1. V8Cr2Si [C2/m]: ML-r²SCAN binding energy per atom relative to free atoms (SOC included) 4.5 eV atom⁻¹
2. NiHg2F6 [P-31m]: ML-r²SCAN binding energy per atom relative to free atoms (SOC included) 3.0 eV atom⁻¹
3. Ca2CeBi6 [C2/m]: ML-r2SCAN+rVV10 binding energy per atom relative to free atoms (SOC included) 2.9 eV atom⁻¹
4. Ta3Sb4 [R-3]: ML-r2SCAN+rVV10 binding energy per atom relative to free atoms (SOC included) 5.0 eV atom⁻¹
5. In6ICl5 [C2/m]: ML-r2SCAN+rVV10 binding energy per atom relative to free atoms (SOC included) 2.7 eV atom⁻¹
6. HfVNiSi2 [C2/m]: ML-r²SCAN binding energy per atom relative to free atoms (SOC included) 5.6 eV atom⁻¹
7. NiRh3In4 [I4/mmm]: ML-r²SCAN binding energy per atom relative to free atoms (SOC included) 4.1 eV atom⁻¹
8. YPd7Si2 [I4/mmm]: ML-r²SCAN binding energy per atom relative to free atoms (SOC included) 5.0 eV atom⁻¹
9. RuPd12In3 [P4/mmm]: ML-r²SCAN binding energy per atom relative to free atoms (SOC included) 4.2 eV atom⁻¹
10. KLi2AcBi2 [P-3m1]: ML-r2SCAN+rVV10 binding energy per atom relative to free atoms (SOC included) 2.8 eV atom⁻¹
11. AgAu5Zn3 [P63/mcm]: ML-r²SCAN binding energy per atom relative to free atoms (SOC included) 3.0 eV atom⁻¹
12. Sr2La5GaGe4Pd2 [P4mm]: ML-r²SCAN binding energy per atom relative to free atoms (SOC included) 4.4 eV atom⁻¹
13. Mg2Pd6Te [C2/m]: ML-r²SCAN binding energy per atom relative to free atoms (SOC included) 3.8 eV atom⁻¹
14. Y2ON [R-3m]: ML-r²SCAN binding energy per atom relative to free atoms (SOC included) 6.6 eV atom⁻¹
15. Ba2Bi3Sc4Sn [P-4m2]: ML-r²SCAN binding energy per atom relative to free atoms (SOC included) 3.6 eV atom⁻¹
16. K3NbTe2S2 [Cmm2]: ML-r²SCAN binding energy per atom relative to free atoms (SOC included) 3.6 eV atom⁻¹
17. K7NaRe4Br14Cl2F8 [P-1]: ML-r2SCAN+rVV10 binding energy per atom relative to free atoms (SOC included) 3.6 eV atom⁻¹
18. SbS [I4/mcm]: ML-r2SCAN+rVV10 binding energy per atom relative to free atoms (SOC included) 3.0 eV atom⁻¹
19. Sc4Y2SbPt [P2/m]: ML-r2SCAN+rVV10 binding energy per atom relative to free atoms (SOC included) 4.9 eV atom⁻¹
20. Ti2VAl5B16 [P6/mmm]: ML-r²SCAN binding energy per atom relative to free atoms (SOC included) 5.9 eV atom⁻¹
21. Cu6AuIn2 [P-6m2]: ML-r²SCAN binding energy per atom relative to free atoms (SOC included) 3.5 eV atom⁻¹
22. TaPt12Zn3 [P4/mmm]: ML-r²SCAN binding energy per atom relative to free atoms (SOC included) 5.1 eV atom⁻¹
23. Sc6Ag2CO [P-6m2]: ML-r²SCAN binding energy per atom relative to free atoms (SOC included) 4.9 eV atom⁻¹
24. Hf3Pd2O [Cmmm]: ML-r²SCAN binding energy per atom relative to free atoms (SOC included) 6.2 eV atom⁻¹
25. La4TiCr3 [P4/mmm]: ML-r²SCAN binding energy per atom relative to free atoms (SOC included) 3.7 eV atom⁻¹
26. BaGeF6 [R-3m]: ML-r²SCAN binding energy per atom relative to free atoms (SOC included) 4.8 eV atom⁻¹
27. Ta5Zn4Rh [P4/mmm]: ML-r²SCAN binding energy per atom relative to free atoms (SOC included) 5.0 eV atom⁻¹
28. Y2PtIn [P4/mmm]: ML-r²SCAN binding energy per atom relative to free atoms (SOC included) 4.8 eV atom⁻¹
29. YCuSn [Pnma]: ML-r²SCAN binding energy per atom relative to free atoms (SOC included) 4.3 eV atom⁻¹
30. Al6RhPd2Pt [R3]: ML-r²SCAN binding energy per atom relative to free atoms (SOC included) 4.8 eV atom⁻¹
31. Sc4PdAu3 [P4/mmm]: ML-r²SCAN binding energy per atom relative to free atoms (SOC included) 4.8 eV atom⁻¹
32. Na2MgSnS4 [I-4]: ML-r2SCAN+rVV10 binding energy per atom relative to free atoms (SOC included) 3.6 eV atom⁻¹